Surrogate-model predictions

## monoclinic HfO2, Ca substituting for Hf as a nearest neighbour of the Cd_Hf substitutional defect
surrogate HSE06 results
remark: shallow levels aren't counted
ε(-1/-2) referenced to the valence band edge: 1.23 eV

## alpha-quartz SiO2 (P3221), interstitial H atom as a nearest neighbour of one As atom in place of a host O atom
surrogate HSE06 results
remark: shallow levels aren't counted
+3/+2 level relative to the VBM: 0.35 eV

## θ-Al2O3, Cl_O substitution paired with Ge substituting for Al
surrogate HSE06 results
remark: shallow levels aren't counted
0/-2 level, VBM-referenced: 6.56 eV

## wurtzite AlN, manganese in place of one aluminum atom next to a sulfur atom occupying a nitrogen site
estimated HSE06 results
remark: shallow levels aren't counted
transition level above valence band (+2/+1): 0.62 eV

## β-Ga2O3 (C2/m), nearest-neighbor pair of a Li_i interstitial and a Ti_Ga substitution
ML-estimated HSE06 results
remark: shallow levels aren't counted
+2/+1 charge-state transition energy above the VBM: 3.11 eV

## 4H-SiC, Be_C-Mg_Si pair
ML-HSE06 results
remark: shallow levels aren't counted
+2/+1 level relative to the VBM: 0.15 eV

## zinc-blende GaAs (F-43m), Al-on-Ga substitution paired with Nb occupying one Ga site at nearest-neighbour distance
surrogate HSE06 results
remark: shallow levels aren't counted
(+2/+1) level measured from the valence band maximum: 0.38 eV

## Hf0.5Zr0.5O2 in hafnia's polar orthorhombic form, with Hf and Zr in alternate (001) planes, N interstitial next to Mg occupying one Hf site
ML-HSE06 results
remark: shallow levels aren't counted
position of the -1/-3 level above the VBM: 3.11 eV

## wurtzite GaN (P63mc), Cr interstitial directly beside Se at a site normally held by N
ML-HSE06 results
remark: shallow levels aren't counted
ε(+2/+1) − E_V: 2.11 eV

## bixbyite In2O3, complex of Ca replacing an In atom and a Zn_In substitution
ML-predicted HSE06 results
remark: shallow levels aren't counted
transition level above valence band (+1/0): 0.61 eV

## orthorhombic Si2N2O, nearest-neighbour configuration of one Co atom in an interstitial position and one C atom in an interstitial position
ML-predicted HSE06 results
remark: shallow levels aren't counted
energy of the +2/+1 transition above the valence band top: 1.14 eV

## diamond, nearest-neighbour pair of a single N interstitial and Al occupying one C site
surrogate HSE06 results
remark: shallow levels aren't counted
transition level for +2/+1 relative to the VBM: 0.08 eV

## ZrSiO4 (I41/amd), B_Zr-I_O complex
ML-estimated HSE06 results
remark: shallow levels aren't counted
transition level above valence band (+1/0): 1.19 eV

## tetragonal rutile SnO2, Cd_Sn-La_Sn complex
ML-estimated HSE06 results
remark: shallow levels aren't counted
0/-1 thermodynamic level (from VBM): 1.03 eV

## Si-I, nearest-neighbour pair of the Lu-on-Si substitution and Sb on the Si sublattice
ML-predicted HSE06 results
remark: shallow levels aren't counted
E(+2/+1) − E_VBM: 0.04 eV

## cubic Sc2O3, C_O-P_O complex
ML-estimated HSE06 results
remark: shallow levels aren't counted
energy of the +8/+7 transition above the valence band top: 0.81 eV

## monoclinic ZrO2 (P21/c), N_O-O_i pair
estimated HSE06 results
remark: shallow levels aren't counted
E(+5/+3) − E_VBM: 0.82 eV

## tetragonal SrTiO3 (I4/mcm), single Cl atom replacing O in the first coordination shell of Ba at a site normally held by Ti
ML-HSE06 results
remark: shallow levels aren't counted
+2/+1 charge-state transition energy above the VBM: 0.49 eV

## hexagonal La2O3 (P-3m1), interstitial Ni in the first coordination shell of substitutional Cu on the La site
ML-predicted HSE06 results
remark: shallow levels aren't counted
ε(+1/0) referenced to the valence band edge: 1.56 eV

## BN (F-43m), substitutional Be on the B site next to substitutional Zn on the B site
estimated HSE06 results
remark: shallow levels aren't counted
0/-1 level relative to the VBM: 0.78 eV

## rutile (TiO2), Y substituting for Ti paired with an extra, interstitial Na atom
estimated HSE06 results
remark: shallow levels aren't counted
E(+2/0) − E_VBM: 0.37 eV

## alpha-quartz GeO2 (P3121), complex of Be at a Ge site and substitutional Zn on the Ge sublattice
ML-estimated HSE06 results
remark: shallow levels aren't counted
transition level for -1/-2 relative to the VBM: 2.98 eV